{"formula": "orthorhombic CuNiO3", "sg": "Cmcm", "xc": "ML-hybrid DFT (HSE06)", "predicted band gap Eg [eV]": 0.00}
{"formula": "monoclinic Na2PbUS4", "sg": "P2/m", "xc": "ML-r2SCAN+rVV10", "valence-band hole effective mass [m_e]": 2.09}
{"formula": "tetragonal SrNiGe2Si", "sg": "I4mm", "case": "strontium vacancy hopping, path: the easiest", "xc": "ML-r2SCAN on a learned potential's paths", "migration energy [eV]": 2.52}
{"formula": "Y3PtAu2", "sg": "P-3m1", "xc": "ML-DFT (r2SCAN)", "bulk elastic modulus [GPa]": 101}
{"formula": "non-crystalline 85.7SiO2-8.6Al2O3-5.7Ta2O5 (mol%)", "xc": "ML-hybrid DFT (HSE06)", "remark": "a learned potential made the glass", "predicted band gap Eg including band-tail states [eV]": 5.26}
{"formula": "a-Fe71B20Zr9", "xc": "ML-DFT (r2SCAN)", "remark": "a learned potential made the glass", "material density [g/cm³]": 7.24}
{"formula": "orthorhombic CdCaTi2O6", "sg": "Cmcm", "xc": "ML-DFT (r2SCAN)", "valence-band hole effective mass [m_e]": 1.87}
{"formula": "Bi2Fe3Ga", "sg": "R-3m", "case": "(10-17) surface", "xc": "ML-DFT (r2SCAN)", "F adsorption energy (r2SCAN) [eV]": -0.85}